SrBa3Ge2 (Pmc21) was studied in ML-DFT-r2SCAN, where its ε_inf equals 16.